Machine-learning estimates, not calculations

Task: estimate the estimated r2SCAN+rVV10 result for cubic YSb(100) grown on rhombohedral CuRhO$_{2}$(01$\bar{1}$2) (remark: this method failed a lab check: work of separation).
Answer: W$_{sep}$ 1.8 J/m2

Task: estimate the estimated r2SCAN+rVV10 result for cubic CaF$_{2}$(110) grown on cubic CuI(110).
Answer: W$_{sep}$ 0.24 J/m2

Q: What does estimated r2SCAN+rVV10 give for hexagonal LaGa$_{2}$(0001) grown on tetragonal Cs$_{2}$HgO$_{2}$(101) (remark: this method failed a lab check: work of separation)?
A: The W$_{sep}$ is 1.97 J/m2.

Task: estimate the estimated r2SCAN+rVV10 result for trigonal Sm$_{2}$O$_{2}$S(0001) grown on cubic KZnF$_{3}$(100).
Answer: W$_{sep}$ 1.22 J/m2

Q: What does estimated r2SCAN+rVV10 give for Fm-3m CsF(100) on F-43m BP(110)?
A: The W$_{sep}$ is 0.33 J/m2.

Q: What does estimated r2SCAN+rVV10 give for fcc Cu(110) grown on cubic ZnSe$_{2}$(110) (remark: this method failed a lab check: work of separation)?
A: The W$_{sep}$ is 1.93 J/m2.

Task: estimate the estimated r2SCAN+rVV10 result for Pm-3n V3Ge(100) on P213 RuSi(100) (remark: this method failed a lab check: work of separation).
Answer: W$_{sep}$ 4.67 J/m2

Q: What does estimated r2SCAN+rVV10 give for Pm-3m Ni3Ge(110) on 4H SiC(11-20) (remark: this method failed a lab check: work of separation)?
A: The W$_{sep}$ is 3.69 J/m2.

Task: estimate the estimated r2SCAN+rVV10 result for Fd-3m CoAl2O4(100) on Cmc21 Sr2Nb2O7(010).
Answer: W$_{sep}$ 1.04 J/m2

Q: What does estimated r2SCAN+rVV10 give for the CoAl(110)/Sc-terminated ScB$_{2}$(11$\bar{2}$1) interface (remark: this method has passed no lab check, and failed one on pairs that react)?
A: The W$_{sep}$ is 2.33 J/m2.

Task: estimate the estimated r2SCAN+rVV10 result for orthorhombic YAlO$_{3}$(100) grown on tetragonal Ca$_{2}$ZnN$_{2}$(001).
Answer: W$_{sep}$ 0.9 J/m2

Q: What does estimated r2SCAN+rVV10 give for cubic CsF(110) grown on tetragonal TeO$_{2}$(110)?
A: The W$_{sep}$ is 0.52 J/m2.